| formula | space group | case | theory | remark | E_vac − E_VBM [eV] |
|---|---|---|---|---|---|
| cubic HgBe3Te4 (100) surface | P-43m, #215 | from the bulk band edges | ML-r²SCAN+rVV10 | - | 5.17 |
| tetragonal SnBeSb2 (102) surface | I-42d, #122 | from the bulk band edges | ML-r²SCAN+rVV10 | - | 4.67 |
| monoclinic MnZnO3H3Cl (10-1) surface | P21/m, #11 | from the bulk band edges | ML-r²SCAN+rVV10 | - | 5.68 |
| hexagonal K3Nb3Se12B2 (10-11) surface | P-62m, #189 | from the bulk band edges | ML-r²SCAN | - | 4.97 |
| tetragonal TmSbO4 (110) surface | I41/amd, #141 | from the bulk band edges | ML-r²SCAN | 4f levels left out | 8.10 |
| triclinic HfC3O8 (10-2) surface | P-1, #2 | from the bulk band edges | ML-r²SCAN | - | 8.47 |
| Sr2CaWO6 | I4/m | (110) surface, from the bulk band edges | ML-r²SCAN | - | 5.06 |
| rhombohedral Ga4Al2Se9 (10-11) surface | R-3, #148 | from the bulk band edges | ML-HSE | - | 6.45 |
| triclinic ZnHf14Ba4O33 (1-10) surface | P1, #1 | from the bulk band edges | ML-r²SCAN | - | 6.14 |
| trigonal Ca4Tl2Te5 (02-21) surface | P-3m1, #164 | from the bulk band edges | ML-HSE | - | 4.19 |
| triclinic K2RbCoC6N6 (010) surface | P-1, #2 | from the bulk band edges | ML-r²SCAN | - | 7.56 |
| monoclinic Ti4Sb2Te2O15 (20-1) surface | C2/c, #15 | from the bulk band edges | ML-r²SCAN | - | 6.54 |
| PbSeO3 | P21/c | (100) surface, from the bulk band edges | ML-r²SCAN | - | 6.02 |
| NaCs3O2 | Ibam | (010) surface, from the bulk band edges | ML-r²SCAN | - | 1.74 |
| MgZn7Se8 | F-43m | (100) surface, from the bulk band edges | ML-r²SCAN | - | 5.73 |
| CsAlF4 | I-43m | (110) surface, from the bulk band edges | ML-HSE | - | 10.41 |
| orthorhombic Ge (germanium) | Cmcm, #63 | (010) surface, from the bulk band edges | ML-r²SCAN | - | 4.73 |
| triclinic C24H34Cl2N4NiO4P2S4 (-121) surface | P-1, #2 | from the bulk band edges | ML-HSE | - | 6.07 |
| Cu2CdGeSeS3 | Cm | (010) surface, from the bulk band edges | ML-HSE | - | 6.20 |
| rhombohedral InLaSe2 (01-12) surface | R-3m, #166 | from the bulk band edges | ML-HSE | - | 4.23 |
| rhombohedral RaMg2P2O8 (0001) surface | R-3, #148 | from the bulk band edges | ML-HSE | - | 5.86 |
| monoclinic Ca2C3 (20-1) surface | C2/m, #12 | from the bulk band edges | ML-HSE | - | 3.33 |
| orthorhombic AgLi3Se2 (110) surface | Ibam, #72 | from the bulk band edges | ML-HSE | - | 5.00 |
| orthorhombic PI7 (011) surface | Pnma, #62 | from the bulk band edges | ML-HSE | - | 6.32 |